Estimates from a network trained on simulations for known or invented materials (not calculations).

Compound, Symmetry, System, Functional, Remark, Result
Cu(111)/monolayer antimonene junction, -, -, ML-r²SCAN+rVV10, -, unrelaxed work of separation W_sep 1.2 J m⁻²
Sb, R-3m, dilute Cr solute, ML-r²SCAN+rVV10, -, solution energy relative to the elemental solute 1.0 eV
tetragonal CaZrZn₃Cd₃, P4/mmm, -, ML-DFT-r2SCAN, -, ρ(300 K) 18 μΩ-cm
two-layer PtF₄, -, -, ML-r²SCAN+rVV10, this method failed a lab check, reversible work of separation per unit interface area 0.31 J m⁻²
RbLi2PS4, I-42m, -, ML-r²SCAN+rVV10, without LO-TO splitting, highest-frequency Γ mode without LO–TO splitting 540 cm-1
1T-TaS₂/monolayer SnSe₂ junction, -, -, ML-r²SCAN+rVV10, -, unrelaxed work of separation W_sep 0.3 J m⁻²
Ta₂Ni contact to Ga₂AsSb(001), -, -, ML-DFT-r2SCAN, -, γ_int 0.7 J m⁻²
Pt(001) on Na2O(111) (antifluorite structure), -, -, ML-r²SCAN+rVV10, this method failed a lab check, interfacial cleavage energy 0.9 J m⁻²
orthorhombic CdGa₂SiP₄, Pmn2₁, (230) facet, ML-DFT-r2SCAN, -, r2SCAN-calculated oxygen adsorption energy ΔE_O 0.1 eV
monoclinic Hg₃OS₂, Cc, Li interstitial defect, "an ML model of the study of a defect (r²SCAN+rVV10, against HSE06's band edges)", further charges may be stable, defect formation enthalpy at mid-gap E_F under the growth conditions most favourable to the defect -0.1 eV
ErGa₂ contact to BeTe(110), -, -, ML-r²SCAN with HSE06 band edges, this method failed a lab check; 4f levels left out, Schottky barrier height for electrons 1.6 eV
amorphous Sb40As14Te46, -, -, ML-r²SCAN+rVV10, a learned potential made the glass, dens. 5.8 g/cm3
Mg5Ga2Al, P63/mmc, -, ML-DFT-r2SCAN, -, unscreened plasma frequency 4.9 eV
tetragonal K₄Ga₂Cu₂Se₃S₃, P4nc, "diffusion of interstitial K, ion charge: 1, path: the easiest", ML-HSE06 on a learned potential's paths, -, migration energy ΔE_m 0.2 eV
CsRaLaWO6, F-43m, -, ML-DFT-HSE06, -, formation energy from the elements -2.7 eV per atom
TiPd4Ge, F-43m, -, ML-DFT-r2SCAN, -, unscreened plasma frequency 2.9 eV
K3Sc2NpS6, C2/m, Np vacancy, ML-DFT-HSE06, further charges may be stable, charge-state transition level (1-/0) referenced to the VBM 0.6 eV
rhombohedral AgBiO₂, R3̄m, O-site F, ML-r²SCAN with HSE06 band edges, further charges may be stable, charge-state transition level (0/1+) referenced to the VBM 1.8 eV
AlN(101̄0) (P6₃mc) on CdSiP₂(100) (I4̄2d), -, -, ML-r²SCAN+rVV10, this method failed a lab check, work of separation (WoS) 1.4 J m⁻²
Rb₃AuO(110) (Pm3̄m) contacted by Pd₃Sn(110) (Pm3̄m), -, -, ML-r²SCAN+rVV10 with HSE06 band edges, this method failed a lab check, Schottky barrier height for electrons 0.3 eV
tetragonal Sc₂RhAg, P4/mmm, -, ML-DFT-r2SCAN, -, shear modulus G 38 GPa
triclinic Ca₂ZrTiSi₂O₁₀, P1̄, Si-site Sb, ML-DFT-HSE06, further charges may be stable, charge-state transition level (0/1+) referenced to the VBM 3.9 eV
rhombohedral MnTi₃N₆, R3̄, (112̄3) facet, ML-DFT-r2SCAN, -, surface energy σ 1.1 J m⁻²
amorphous 53.8Al₂O₃–38.5La₂O₃–7.7MgO (mol%), -, -, ML-r²SCAN+rVV10, a learned potential made the glass, dens. 4.7 g/cm3
monoclinic La₁₀Sn₇Ge₂Se₅, P2₁, (100) facet, ML-RPBE, -, E_ads(H) from RPBE -0.1 eV
BaCdS2, R-3m, (0001) surface, ML-r²SCAN+rVV10, -, surface energy σ 0.5 J m⁻²
trigonal Y₆MgSi₂Se₁₄, P3, -, ML-DFT-r2SCAN, -, high-frequency relative permittivity 7.5
orthorhombic VFe₄, Fmmm, (012) facet, ML-DFT-r2SCAN, -, surface energy σ 2.7 J m⁻²
LaH2 on AlSb(001), -, -, ML-DFT-r2SCAN, -, γ_int -0.4 J m⁻²
monoclinic Na₁₆Mg₇Mn₈ZnF₄₈, P2₁/c, -, ML-r²SCAN+U+rVV10, -, m_h* 27 m_e
In2Mo3O12, Ia-3d, -, ML-DFT-r2SCAN, -, predicted band-gap energy 4.4 eV
trigonal CaGa₂Si₂, P3̄m1, -, ML-DFT-r2SCAN, -, α_V/3 at 300 K 12 ×10⁻⁶ K⁻¹